Machine-learning estimates, not calculations

orthorhombic ZrPtGe(100)/orthorhombic Ag<sub>3</sub>Sn(001) junction / estimated r2SCAN+rVV10 / work of separation: 2.71 J m-2
Cd(0001) on Pd2Si(0001) (Fe2P structure) / estimated r2SCAN+rVV10 (remark: this method has passed no lab check, and failed one on pairs that react) / work of separation: 2.07 J m-2
rhombohedral MgTiO<sub>3</sub>(0001)/trigonal GaPO<sub>4</sub>(0001) junction / estimated r2SCAN+rVV10 / work of separation: 3.01 J m-2
CrB-type TaB(010)/hexagonal CuScO<sub>2</sub>(10-10) junction / estimated r2SCAN+rVV10 (remark: this method failed a lab check: work of separation) / work of separation: 2.83 J m-2